Note: every value here is a machine-learned estimate of the named method's result; none was calculated or measured. Some random noise has been added.

The ML-r2SCAN value of the impurity-modified work of separation for B-ended ScB2(0001) (aluminium diboride structure) coated with Sn(100), with S at 1.17 monolayer coverage at the boundary (remark: not checked against measurements) is 0.25 J/m2.
Turning to the O interstitial sitting between the YGe film and the Si(001) surface (remark: an idealized interface), the ML-r2SCAN dopant segregation energy (positive if the dopant prefers the semiconductor interior to every interface site) amounts to -2.1 eV.
The ML-r2SCAN functional places the film-substrate work of separation (including relaxation, with the impurity remaining on the surface where it is more stable) for a layer of Al(001) on a substrate of rock salt-type VN(001) with 0.40 ML of B sandwiched between them (remark: not checked against measurements) at about 0.98 J/m2.
Turning to the Hf5Ga3/SiGe(110) heterointerface hosting an interstitial Ta atom (remark: an idealized interface), the ML-r2SCAN segregation energy (negative when the best interface site is more stable than a site inside the semiconductor) amounts to -2.85 eV.
For quartz-type GeO2 with a single Ta interstitial sitting right next to Cd on the Ge sublattice, the association energy (energy released on pairing, with all species neutral) at the ML-HSE06 level of theory is 7.45 eV.
ML-r2SCAN+rVV10 predicts the interfacial work of separation (both surfaces relaxed, impurity retained by the one that binds it more strongly) for the interface between TiN(001) and Zr-ended SrZrO3(010) (orthorhombic perovskite structure) containing S impurities at 1.3e15 cm⁻² (remark: this method failed a lab check: a work of adhesion's change between two substrates) to be about 0.6 J/m².
In this work, the neutral complex binding energy for the Cr_i defect directly beside a single Fe interstitial in germanium at the ML-HSE06 level is about 2.0 eV.
Using ML-r2SCAN, we find that the interfacial segregation energy for the Ti_i defect at the SiGe(110) face beneath a layer of ZrGe2 (remark: an idealized interface) is about -2.1 eV.
The ML-HSE06 prediction for the pair binding energy (energy of the isolated neutral defects minus that of the neutral pair) of a single Pt atom replacing Si as a nearest neighbour of the F interstitial in α-quartz SiO2 is 2.78 eV.
Q: What is the ML-r2SCAN dopant segregation energy for one Na atom in an interstitial position at the interface of SiGe(001) with an overlayer of amorphous La0.9Ga0.1O1.5 (remark: an idealized interface; a learned potential made the glass)? A: about -3.2 eV.
What does ML-r2SCAN give for the interfacial work of separation of Nb(110) on Ta-ended tungsten carbide-type TaN(0001) with Cl impurities at 1.1e15 cm⁻² trapped beneath the film (remark: not checked against measurements)? 0.62 J/m².
System: a defect pair in SiGe with Y at a site normally held by Ge next to the Zn-on-Si substitution; functional: ML-HSE06; pairing energy (isolated neutral defects minus neutral pair, positive if bound): 1.9 eV.
The interfacial dopant segregation energy that ML-r2SCAN assigns to the Ti (hcp)/SiGe(001) heterointerface hosting a single O interstitial (remark: an idealized interface) is about -1.9 eV.
